Machine-learning estimates, not calculations

| Crystal | Space group | Case | Theory | Energy released by the reaction Br_O(0) + C_Hf(-4) → Br_O–C_Hf(-4) [eV] |
|---|---|---|---|---|
| polar orthorhombic HfO2 | Pca21 | Br atom occupying an O site paired with C on the Hf site | surrogate HSE06 | 2.94 |